Learned estimates of DFT results for known or invented materials (not calculations):

ML-r2SCAN+U predicts that Ni3TiCs5As2O13 (space group P4_2/mnm, tetragonal) has a bulk modulus of 40.6 GPa.
ML-r2SCAN+rVV10 gives YTb2SrAs4 (space group P2/m, monoclinic) a ΔE_f of -1.59 eV atom⁻¹.
ML-r2SCAN+rVV10 gives RbMgBr2F (space group P4/mmm) a ΔE_f of -2.43 eV atom⁻¹.
ML-r²SCAN predicts that Zn0.46Al0.3Si0.24O1.39 glass (remark: a learned potential made the glass) has a per-atom formation energy of -2.57 eV atom⁻¹.